compound & space group & theory & bulk elastic modulus [GPa] \\
\hline
Sc3Mn6Al22Ir8Pd2 & P-3m1 & ML-DFT (LDA) & 171 \\